Neural-network predictions for materials that may not exist:

glassy Ge34As10S34Te22 | ML-r2SCAN+D3 (remark: a learned potential made the glass) | E_form: -0.08 eV/atom
SmCoSi3 (space group No. 190) | ML-r2SCAN (remark: 4f levels left out) | estimated band gap: 0.00 eV
In3RhF12 (space group No. 3) | ML-GW (G0W0@r2SCAN) | estimated band gap: 4.58 eV
LiZn2InS4(102) slab (space group No. 121) | ML-r2SCAN+rVV10 | specific surface energy: 0.70 J m-2